Estimated by a model fitted to DFT

We ran surrogate r2SCAN+rVV10 on Ni5Ge3(100) on a CuScS2(11-20) substrate (remark: this method failed a lab check: work of separation) and found that its work of separation (WoS) is 1.9 J m-2.
When PtTe2(0001) on a La4Ti3O12(01-12) substrate is calculated with surrogate r2SCAN+rVV10 (remark: this method failed a lab check: work of separation), the work of separation (WoS) is 0.43 J m-2.
When P63/mmc Re(0001) on I4/mcm V5Si3(110) is calculated with surrogate r2SCAN+rVV10, the work of separation (WoS) is 5.43 J m-2.
When Pt(001) on B-ended YB2(0001) (aluminium diboride structure) is calculated with surrogate r2SCAN+rVV10 (remark: this method has passed no lab check, and failed one on pairs that react), the interfacial cleavage energy is 5.29 J m-2.